Estimates, from a fitted model

Columns: ML-estimated formation enthalpy [eV/at.]; ML-estimated point of fusion [K]; ML-estimated Debye temperature [K]
ClScSe: -2.13, 1413, 248
orthorhombic N6O3Ru5 (Pbca, no. 61): -0.21, 1326, 453
Cl14Co3Rb5: -1.59, 659, 168
La3MgPd: -0.45, 972, 159
CrO12Y6: -3.53, 2143, 484
C4Ca9Mn2O8: -2.15, 1717, 470
Sc0.02Ga0.98N: -0.75, 2313, 619
Li2O3Pd: -1.44, 1309, 478
K4Se5: -1.01, 732, 185
Zn0.91Cd0.09Te: -0.59, 1416, 218
Br6Hg2NaNd: -1.46, 661, 124
scandium bromide: -1.99, 1009, 165
Gd5Sn3: -0.81, 1958, 219
Cl15Cs5Cu3LaNa: -1.85, 782, 165
CdH6O7S: -1.26, 657, 330
Ir2ErGa: -0.76, 1926, 262
molybdenum tetrabromide: -0.68, 592, 139
Cu2FeSnTe4: -0.18, 904, 203
Mo0.51Pt1.49: -0.22, 1960, 316
Br24Cs4Pt2Te3: -0.82, 573, 113
SnTa: -0.14, 1825, 264
cesium ozonide: -0.68, 573, 152
europium(III) bromide: -2.03, 879, 149
DyW2: 0.04, 2535, 261